Compound & Symmetry & Case & Theory & Remark & Result \\
\hline
Bi & #12 & dilute solid solution of aluminum & ML-r2SCAN+rVV10 & - & heat of solution with respect to the pure elemental solute 0.6 eV \\
AgAu3Sc4O8 & P2/m & (001) surface & ML-r²SCAN & - & IP 5.1 eV \\
Re2P/Ge(001) contact & - & - & ML-r2SCAN with HSE06 band edges & this method failed a lab check & Schottky barrier height for electrons 0.6 eV \\
non-crystalline Se-Ge-S-Sb (29 at.% Ge, 20 at.% S and 18 at.% Sb, balance Se) & - & - & ML-r2SCAN+rVV10 & a learned potential made the glass & mass density ρm 4.5 g cm⁻³ \\
Li4Se4BrO12F3 & #12 & - & ML-r2SCAN+rVV10 & - & average electron effective mass 1.2 m₀ \\
ordered Zn0.8Mg0.2Te & #156 & - & ML-HSE & - & predicted band gap 2.3 eV \\
MnSiO3 & #15 & (010) facet, from the bulk band edges & ML-HSE & - & IP 6.6 eV \\
Mg6MoO8 & #32 & - & ML-r2SCAN+rVV10 & - & shear modulus μ 103 GPa \\
RaTiO3 & #194 & neutral Ra vacancy defect (VRa), in the radium-rich limit & ML-r²SCAN & - & ΔEf 9.0 eV \\
Cu3PdI5 & F222 & (011) surface & ML-r2SCAN+rVV10 & - & γ_surf 0.2 J/m² \\
non-crystalline Si32.3Ba4B4O29.8N29.8 & - & - & ML-r2SCAN with HSE06's shift & a learned potential made the glass; this method failed a lab check & predicted optical band gap (Tauc) 4.9 eV \\
Cd2ClF3 & #63 & - & ML-r²SCAN & - & εs 8 \\